A fitted model's guesses:

According to ML-hybrid DFT (HSE06), KBaInP2 (C2/m) has a predicted electronic band gap of 1.48 eV.
According to ML-hybrid DFT (HSE06), Cu2MgGeO4 (P2/m, monoclinic) has a predicted electronic band gap of 2.37 eV.
According to ML-hybrid DFT (HSE06), Rb9Na3NbFe2 (P-3m1, trigonal) has a predicted electronic band gap of 0.00 eV.
According to ML-hybrid DFT (HSE06), In7Ga24BiO48 (P1) has a predicted electronic band gap of 2.73 eV.
At the ML-hybrid DFT (HSE06) level, C7H19CoN12 (Cm, monoclinic) shows a predicted electronic band gap of 4.64 eV.
At the ML-hybrid DFT (HSE06) level, Hf17Fe3N19 (Cmc2_1, orthorhombic) shows a predicted electronic band gap of 0.00 eV.
According to ML-DD-r2SCANH with spin-orbit coupling, RaSc4AlAtO12 (C2/c) has a predicted electronic band gap of 3.90 eV.
At the ML-hybrid DFT (HSE06) level, Ca2Yb3Cu2SiP4 (I-4, tetragonal) shows a predicted electronic band gap of 0.05 eV.
According to ML-G0W0 with spin-orbit coupling, Be6InSi2Te5As5 (P4/mmm, tetragonal) has a predicted electronic band gap of 1.08 eV.
At the ML-hybrid DFT (HSE06) level, Cs4Rb8Mn3Te12 (P-43m, cubic) shows a predicted electronic band gap of 0.00 eV.
According to ML-hybrid DFT (HSE06), Th14U2Sb3Te21 (P2_1/m, monoclinic) has a predicted electronic band gap of 0.00 eV.
At the ML-G0W0 with spin-orbit coupling level, In3GaFeRh3O12 (C2, monoclinic) shows a predicted electronic band gap of 2.12 eV.
According to ML-hybrid DFT (HSE06), TiAlIn4Ga2O12 (R3m, rhombohedral) has a predicted electronic band gap of 0.71 eV.
At the ML-hybrid DFT (HSE06) level, Al5P3S3 (Cm, monoclinic) shows a predicted electronic band gap of 2.58 eV.
At the ML-hybrid DFT (HSE06) level, sodium cyanamide (R-3m, rhombohedral) shows a predicted electronic band gap of 4.32 eV.
At the ML-hybrid DFT (HSE06) level, Sc3GaN4 (P3m1, trigonal) shows a predicted electronic band gap of 1.37 eV.
At the ML-hybrid DFT (HSE06) level, caesium magnesium phosphate (P2_1/c, monoclinic) shows a predicted electronic band gap of 6.42 eV.
At the ML-hybrid DFT (HSE06) level, Ac2Al9Zn27Co6Rh3 (Pmn2_1, orthorhombic) shows a predicted electronic band gap of 0.00 eV.
According to ML-G0W0 with spin-orbit coupling, Cs2YSbSe2S2 (R-3m, rhombohedral) has a predicted electronic band gap of 1.67 eV.
At the ML-hybrid DFT (HSE06) level, MnPd3O8 (P1, triclinic) shows a predicted electronic band gap of 1.99 eV.
According to ML-hybrid DFT (HSE06), Li2SrP4 (Fddd, orthorhombic) has a predicted electronic band gap of 0.70 eV.
According to ML-hybrid DFT (HSE06), Zn3MoO6 (P31m, trigonal) has a predicted electronic band gap of 3.70 eV.
At the ML-HSE06+D3 level, Cu2GaInSe4 (I-4, tetragonal) shows a predicted electronic band gap of 1.14 eV.
According to ML-hybrid DFT (HSE06), CuAuSe (P2_1/m, monoclinic) has a predicted electronic band gap of 0.00 eV.